Estimated by a model fitted to DFT

According to ML-predicted r²SCAN+rVV10, C2/m CoGe(110) on Fm-3m Ag(110) has an interfacial work of separation of 2.17 J/m^2.
At the ML-predicted r²SCAN+rVV10 level, cubic SrMg(111) on α-Ga(001) shows an interfacial work of separation of 1.79 J/m^2.
At the ML-predicted r²SCAN+rVV10 level, Fm-3m Rh(111) on Fm-3m CsF(110) (remark: this method failed a lab check: work of separation) shows an interfacial work of separation of 0.58 J/m^2.
At the ML-predicted r²SCAN+rVV10 level, chalcopyrite AgAlTe₂(110) on orthorhombic CuSbS₂(100) shows an interfacial work of separation of 0.4 J/m^2.
At the ML-predicted r²SCAN+rVV10 level, hexagonal TaB₂(101̄2) on trigonal BaZnO₂(011̄2) (remark: this method failed a lab check: work of separation) shows an interfacial work of separation of 1.91 J/m^2.
According to ML-predicted r²SCAN+rVV10, Pm-3m ScAl3(111) on Pm-3m YPt3(111) has an interfacial work of separation of 3.91 J/m^2.
At the ML-predicted r²SCAN+rVV10 level, Ce(001) on PtSi(011) (MnP structure) (remark: this method has passed no lab check, and failed one on pairs that react) shows an interfacial work of separation of 3.31 J/m^2.
According to ML-predicted r²SCAN+rVV10, Ag(001) on NbO(110) (niobium monoxide structure) (remark: this method has passed no lab check, and failed one on pairs that react) has an interfacial work of separation of 2.04 J/m^2.
According to ML-predicted r²SCAN+rVV10, orthorhombic PtSi(101) on bct In(101) has an interfacial work of separation of 1.85 J/m^2.
At the ML-predicted r²SCAN+rVV10 level, P-62m CaAgAs(0001) on I41/amd LuVO4(100) shows an interfacial work of separation of 1.02 J/m^2.
According to ML-predicted r²SCAN+rVV10, monoclinic Cu₂SiS₃(010) on cubic antiperovskite K₃AuO(110) has an interfacial work of separation of 0.8 J/m^2.
At the ML-predicted r²SCAN+rVV10 level, Pm-3m TiRu(100) on Im-3m Fe(110) shows an interfacial work of separation of 4.48 J/m^2.
According to ML-predicted r²SCAN+rVV10, cubic LaNi₂(110) on antifluorite K₂S(110) (remark: this method failed a lab check: work of separation) has an interfacial work of separation of 0.96 J/m^2.
According to ML-predicted r²SCAN+rVV10, P63/mmc C(0001) on P-3m1 SrMg2Sb2(10-11) (remark: this method failed a lab check: work of separation) has an interfacial work of separation of 0.25 J/m^2.
According to ML-predicted r²SCAN+rVV10, cubic GaP(110) on cubic antiperovskite K₃AuO(110) has an interfacial work of separation of 0.5 J/m^2.
According to ML-predicted r²SCAN+rVV10, α-W(110) on B3 BeTe(100) (remark: this method failed a lab check: work of separation) has an interfacial work of separation of 2.16 J/m^2.